| Crystal | Space group | System | Functional | Remark | Result |
|---|---|---|---|---|---|
| Ti3Ir–a-HfSiO4 interface | - | - | ML-r²SCAN | a learned potential made the glass; this method failed a lab check | effective workfunction Φ_eff 3.9 eV |
| Al(111) on MgCO3(10−14) (calcite structure) | - | - | ML-r2SCAN+rVV10 with HSE06 band edges | - | Schottky barrier Φn 2.1 eV |
| Zr5Ge3C | No. 193 | (10-12) face | ML-r²SCAN | - | work function Φ 3.7 eV |
| TiCs3OF5 | No. 107 | - | ML-HSE06 | - | ε∞ 2.3 |
| Pa7LaO19 | No. 160 | - | ML-r²SCAN | - | estimated band gap 2.9 eV |
| Tl(0001) on Si3N4(0001) (α-silicon nitride structure) | - | - | ML-r2SCAN+rVV10 with HSE06 band edges | - | Schottky barrier Φn 3.9 eV |
| Y5Al3C4 | P4/mbm | - | ML-r2SCAN+rVV10 | - | estimated band gap 0.0 eV |
| ZrSi2 on ZnO(0001) | - | - | ML-r2SCAN with HSE06 band edges | this method failed a lab check | Schottky barrier Φn -0.8 eV |
| AlSr2NaSi2O8 | No. 161 | (11-20) face | ML-r²SCAN | - | ionization potential (IP) 5.3 eV |
| amorphous ZrO2-GeO2-TiO2 (molar ratio 62:19:19) | - | - | ML-r2SCAN+rVV10 | a learned potential made the glass | material density 5.0 g cm⁻³ |
| Ru5Sr6O15 | No. 5 | - | ML-HSE06 | - | estimated band gap 1.0 eV |
| SnP2HCl5 | No. 2 | - | ML-r2SCAN and HSE06 | - | ε∞ 3.5 |
| Os3Hf–a-HfO2 interface, with 7 O/nm² at the interface | - | - | ML-r²SCAN | a learned potential made the glass | unrelaxed W_sep 3.4 J/m2 |
| Ti8O3N | No. 10 | - | ML-r²SCAN | - | bulk modulus 202 GPa |
| Sc3Sr2Ba2P3O13 | No. 45 | (010) face, from the bulk band edges | ML-r²SCAN | - | ionization potential (IP) 4.5 eV |
| Hg3Sn3Te4Se2 | No. 15 | - | ML-r2SCAN+rVV10 | - | enthalpy of formation -0.2 eV atom⁻¹ |
| B3AlP4 | I-42m | (001) surface | ML-r2SCAN+rVV10 | - | surface energy per unit area 1.9 J/m2 |
| amorphous C44H11Si45 (mass density 2.649 g cm⁻³) | - | - | ML-r²SCAN | a learned potential made the glass | zero-frequency dielectric constant 11 |
| Al3ZnSc3 | No. 44 | - | ML-r²SCAN | - | bulk modulus 82 GPa |
| K2NaSb | No. 225 | - | ML-r2SCAN+rVV10 | - | hole effective mass mh* 1.3 m0 |
| V3Y | No. 166 | - | ML-HSE06 | - | estimated band gap 0.0 eV |
| amorphous La2O3-SiO2-MgO-TiO2 (molar ratio 29.9:31.2:26:13) | - | - | ML-HSE06 | a learned potential made the glass | estimated bandgap energy with band tails included 5.0 eV |
| Be2HgO3 | No. 43 | - | ML-r2SCAN+rVV10 | - | average LTC at 300 K excluding isotope scattering, from r2SCAN Boltzmann transport calculations 4 W/m·K |
| Fe3WO8 | Cm | - | ML-r2SCAN+U | - | estimated band gap 0.7 eV |